Machine-learning estimates for materials that may not exist:

| compound | theory | remark | work of separation W_sep [J m-2] |
|---|---|---|---|
| Fm-3m Na2S(111) on Pmc21 YInN2(100) [wurtzite (11-20)] | ML-r²SCAN+rVV10 | this method failed a lab check | 0.8 |